Pm-3m NbRh3(110) on I4/mmm Y2BiO2(101); ML-r²SCAN+rVV10 (remark: this method failed a lab check); separation work 2.4 J/m^2
CaSiO3 in C2/c, interstitial Sb; an ML model of the study of a defect (r²SCAN, against HSE06's band edges) (remark: further charges may be stable); defect formation energy at mid-gap under the most favorable growth conditions 3.6 eV
La4Sb3Te in #139; ML-r²SCAN+rVV10; shear modulus 34 GPa
CaScSi2 in #15, (22-1)-oriented surface; ML-r2SCAN meta-GGA; E_vac − EF 3.6 eV